orthorhombic Mg2Pd5Zn (Pbam); ML-r2SCAN; cohesive energy (E_coh) 3.79 eV/atom
rhombohedral FeNi3Si4 (R3); ML-r2SCAN; cohesive energy (E_coh) 5.06 eV/atom
tetragonal Ge5In4Sn (P4/mmm); ML-r2SCAN; cohesive energy (E_coh) 3.04 eV/atom
CaLa2Si6 (P6/mmm); ML-r2SCAN; cohesive energy (E_coh) 4.74 eV/atom
RhNb2O6 (P42/mnm); ML-r2SCAN; cohesive energy (E_coh) 6.30 eV/atom
monoclinic C2H12F5N6Sb (C2/m); ML-r2SCAN+rVV10; cohesive energy (E_coh) 3.96 eV/atom
monoclinic Zn2Pt2SbAs (Pm); ML-r2SCAN; cohesive energy (E_coh) 3.69 eV/atom
triclinic Sr9Hf3Se5S10 (P-1); ML-r2SCAN; cohesive energy (E_coh) 5.09 eV/atom
monoclinic PdSb4Nb4O21 (P2/c); ML-r2SCAN; cohesive energy (E_coh) 5.37 eV/atom
cubic CuGa7 (Fm-3m); ML-r2SCAN; cohesive energy (E_coh) 2.83 eV/atom
monoclinic Ba2MgAsP (P2_1/m); ML-r2SCAN+rVV10; cohesive energy (E_coh) 3.79 eV/atom
Pd3Bi2Ga2Cd4 (I4/mmm); ML-r2SCAN; cohesive energy (E_coh) 2.72 eV/atom
Mg2Be3Ga10Rh2W (P4/mmm); ML-r2SCAN; cohesive energy (E_coh) 3.61 eV/atom
Cs2Rb4Co2O5 (P42/mnm); ML-r2SCAN+rVV10; cohesive energy (E_coh) 3.56 eV/atom
cubic ZnMoV3 (P-43n); ML-r2SCAN; cohesive energy (E_coh) 4.20 eV/atom
monoclinic SiP3Pt8 (C2/m); ML-r2SCAN; cohesive energy (E_coh) 5.48 eV/atom
triclinic Bi3Nb12ReO36 (P1); ML-r2SCAN; cohesive energy (E_coh) 6.35 eV/atom
La4PtZn3 (I4/mmm); ML-r2SCAN; cohesive energy (E_coh) 3.74 eV/atom
orthorhombic Sr2S5 (Cmcm); ML-r2SCAN+rVV10; cohesive energy (E_coh) 4.10 eV/atom
Ti20Co6C2N3 (Fd-3m); ML-r2SCAN; cohesive energy (E_coh) 5.64 eV/atom
rhombohedral Ca3Sn3Bi6Te16 (R-3m); ML-r2SCAN+rVV10; cohesive energy (E_coh) 3.16 eV/atom
monoclinic Sr2Pd2GaSn3 (Cm); ML-r2SCAN; cohesive energy (E_coh) 3.75 eV/atom
tetragonal Ba2Pd7Fe (P-4m2); ML-r2SCAN; cohesive energy (E_coh) 4.07 eV/atom
monoclinic VTi2SnC2Sb (P2_1/m); ML-r2SCAN; cohesive energy (E_coh) 5.64 eV/atom